Properties predicted by machine learning for real and hypothetical materials:

[ML-r2SCAN + SOC] orthorhombic Ba₃TaAs₃O (Pnma): r2SCAN band gap with spin-orbit coupling = 1.36 eV
[ML-r2SCAN + SOC] orthorhombic cesium permanganate (Pnma): r2SCAN band gap with spin-orbit coupling = 2.31 eV
[ML-r2SCAN + SOC] triclinic Ge₁₄H₂₆Cl₄Hg₂N₂O₄Cr₂S₂ (P1̄): r2SCAN band gap with spin-orbit coupling = 1.37 eV
[ML-r2SCAN + SOC] rhombohedral Sr₂CdSeO₆ (R3m): r2SCAN band gap with spin-orbit coupling = 1.37 eV
[ML-r2SCAN + SOC] monoclinic Rb₆O₂Se (C2/m): r2SCAN band gap with spin-orbit coupling = 1.18 eV
[ML-r2SCAN + SOC] orthorhombic In₄HBr₆ (Pmn2₁): r2SCAN band gap with spin-orbit coupling = 1.94 eV
[ML-r2SCAN + SOC] rhombohedral K₂Ba(SO₄)₂ (R3̄m): r2SCAN band gap with spin-orbit coupling = 6.67 eV
[ML-r2SCAN + SOC] orthorhombic MgBe₂Zn₅CdTe₅Se₄ (Pna2₁): r2SCAN band gap with spin-orbit coupling = 2.01 eV